# Approximate values from a learned model for real and hypothetical materials (not calculations)

BaHgGeS4 (Ama2) by ML-r2SCAN+rVV10 -> predicted energy band gap 2.25 eV
Sr3In4Al2Si6(310) surface (C2/c) by ML-r2SCAN meta-GGA -> surface formation energy 0.66 J/m²
film of Pnma Nb2C(011) on F-43m BAs(100) by ML-r2SCAN+rVV10 with HSE06 band edges (remark: this method failed a lab check) -> E_c − E_F at the interface 1.27 eV
KLuFeO3 (Cmcm) by ML-r2SCAN+U -> hole mass 3.7 m0
Ac2WO6 (P21/c), Ac_i diffusion, ion charge: 3, path: the easiest by ML-r2SCAN on a learned potential's paths -> E_mig 1.29 eV
HfAs2 (Immm) by ML-r2SCAN, quasi-harmonic to first order -> average linear CTE at 300 K (r2SCAN) 9.8 ×10⁻⁶ K⁻¹
amorphous Ti0.55B0.45O1.78 by ML-r2SCAN+rVV10 (remark: a learned potential made the glass) -> energy of formation -2.95 eV atom⁻¹
Ti (P63/mmc), dilute Si impurity by ML-r2SCAN meta-GGA -> heat of solution with respect to the pure elemental solute -1.37 eV